A fitted model's guesses for known or invented materials

NaCoRuCl6 (No. 5) was studied in ML-r²SCAN+U shifted to the HSE06 gap, where its zero-frequency electronic birefringence Δn(0) equals 0.151.
CsBe17Cr2Hg2 (No. 20) was studied in ML-DFT (r2SCAN), where its CIE 1976 lightness equals 77.0.
Rh2FeAu5B2 (No. 127) was studied in ML-DFT (r2SCAN), where its interband ε2 at 0.5 eV equals 77.
Cd4Ti3O10 (No. 64) (evaluated at temperature T = 300 K) was studied in ML-r²SCAN+U, where its lattice thermal conductivity κl in the c direction equals 2.19 W/m·K.
CrC7O5NHF2 (No. 2) was studied in ML-r²SCAN+rVV10 shifted to the HSE06 gap, where its optical absorption edge at 1 μm⁻¹ (direct transitions only) equals 3.34 eV.
FeIr2Ni (I-4m2) was studied in ML-DFT (r2SCAN), where its ε1 at 633 nm equals -4.2.
ZnFe3AsO7 (No. 31) was studied in ML-r²SCAN+U, where its DOS effective mass md* of the conduction band equals 1.13 m_e.
Within ML-DFT (r2SCAN), YNbSi3 (P63/mmc) is found to have a CIE 1976 lightness of 76.2.